Within ML-r²SCAN+rVV10, B₂TeH₁₀S₂N₂Cl₄ [P1̄, no. 2] is found to have an energy distance from the lowest conduction band to the next of 0.11 eV.

The (110) surface of Pb2Ce4O9F2 [I-42d] (from the bulk band edges) was studied in ML-r2SCAN, where its CBM depth below vacuum equals 3.85 eV.

MgHfZrIn [P4/nmm, no. 129] was studied in ML-r2SCAN, where its absorptive part of the interband relative permittivity at 1.5 eV equals 30.1.

La₂InCu₄SnAu₂ [P4/mbm, no. 127] was studied in ML-r2SCAN, where its predicted Eg (with SOC) equals 0.00 eV.

Sc₁₀Si₃As₃ [P6̄2m, no. 189] was studied in ML-r2SCAN, where its shear wave velocity equals 4.14 km s⁻¹.

Within ML-r2SCAN, Rh₅ZnBe₄ [P4/mmm, no. 123] is found to have an absorptive part of the interband relative permittivity at 2 eV of 7.7.

Within ML-r2SCAN, Nb₁₃Cr₂BW₃ [P2₁/c, no. 14] is found to have an average sound velocity of 2.83 km s⁻¹.

Within ML-r2SCAN, Sc₂Pt₉Ge [P4/mmm, no. 123] is found to have an imaginary part of the relative permittivity at 633 nm of 30.9.